Compound, Functional, Remark, ΔEf [eV per atom]
amorphous Ge26Si18Se56, ML-r²SCAN+D3, a learned potential made the glass, -0.2